Estimates, from a fitted model

Columns: ML-estimated band gap [eV]; ML-estimated atomic volume [Å^3]
Au3AlSe6: 1.08 24
Sr3ZrSe7: 1.53 27
K3Ga3Ge7Se4S16: 2.94 25
OsBi0.85Sb0.15S: 0.59 19.4
Ba4In3ClO8: 3.15 17.7
SrCdCl4: 5.54 27
Eu2YAg5Se6: 1.34 24
Cccm Na2CdSe2(H2O)2: 3.08 16.1
Ga0.3Fe1.7O3: 2.22 10.3
Mg2BiAsO6: 3.67 12.9
NaZn2N3O7: 3.35 12.4
orthorhombic CaAg2Te2 (Pnma, no. 62): 1.53 27
AgP0.79Al0.21Se2: 1.85 23
SrRh2P2O9: 2.34 12.5
Gd2MgMnO6: 2.63 11.2
CsSmMnTe3: 1.49 37
Fe0.87Co0.13Se: 0.75 18.6
Li6CaBr8: 6.89 23
Sr2GaNb0.95Ta0.05O6: 3.80 12.3
Mn0.3Zn0.7SiN2: 3.94 11.0
Re3O4Br: 2.05 16.7
CsLa2AgSe4: 2.02 31
Ag3NaSn2.75Ge0.25Te8: 0.60 31
Sb4GeO8: 3.50 15.7
Mn0.6Fe1.4V2O7: 1.34 12.7
GeBi2Se4: 0.43 26
BaZnGeS4: 3.55 25
RbAlSe2: 3.53 31
BaV2Se0.85S0.15O8: 2.33 14.2
Na2InGaTe4: 1.38 30
Ba0.92Sr0.08Ag2SnSe4: 1.38 28
Ba3CaV2O9: 3.38 15.6